Values estimated by a neural network for real and hypothetical materials (not calculations).

| Compound | Space group | System | Method | Remark | Result |
|---|---|---|---|---|---|
| amorphous Si75C25 at 2.376 g/cm³ | - | - | ML-DFT-r2SCAN | a learned potential made the glass | static relative permittivity 17.3 |
| monoclinic scandium indium sulfide (Sc₆InS₃) | P2₁/m | Sc interstitial migration, path: the easiest | ML-r2SCAN on a learned potential's paths | - | migration barrier 0.79 eV |
| triclinic ordered Ba₀.₂₅Sr₀.₂₅Ca₀.₅O | P1̄ | (101) surface plane | ML-r2SCAN+rVV10 | - | surface energy 0.74 J/m^2 |
| monoclinic SbAgPbSe₃ | P2₁/m | at 300 K | ML-r2SCAN+rVV10 | - | isotope-pure lattice thermal conductivity (LTC) 0.59 W/mK |
| monoclinic Ag-Pd-Zn compound Ag₂Pd₄Zn₃ | C2/m | - | ML-DFT-r2SCAN | - | predicted VBM–CBM gap 0.00 eV |
| NbS₂/ML WSe₂ | - | - | ML-r2SCAN+rVV10 with HSE06 band edges | this method failed a lab check | n-SBH 1.92 eV |
| TiSi2 on GaN(10-10) | - | - | ML-r2SCAN with HSE06 band edges | this method failed a lab check | n-SBH 0.59 eV |
| orthorhombic GeZr₂N₄ | Pnma | temperature: 300 | ML-DFT-r2SCAN | - | directionally averaged lattice thermal conductivity κl at 300 K for a monoisotopic composition (Peierls–Boltzmann equation, r2SCAN) 11.3 W/mK |
| rhombohedral yttrium zirconium aluminum nitride (Y₂Zr₆AlN₉) | R3 | - | ML-DFT-PBEsol | - | resistivity ρ at 300 K 31.3 μΩ·cm |
| cubic scandium nitride (ScN₃) | Pm3̄m | (111) surface plane | ML-DFT-r2SCAN | - | E_ads of NH₃ (r2SCAN) -0.94 eV |
| Mg2SnO2Br4 | P-3m1 | - | ML-r2SCAN+rVV10 | - | shear modulus μ 18.9 GPa |
| MgAl4V3B4O16 | Pm | (010) surface | ML-DFT-r2SCAN | - | ionisation energy 3.32 eV |